| formula | theory | remark | n-type Schottky barrier height [eV] |
|---|---|---|---|
| monolayer Bi2Se3 on Tl(10-10) | ML-r2SCAN+rVV10 with HSE06 band edges | this method failed a lab check | -0.88 |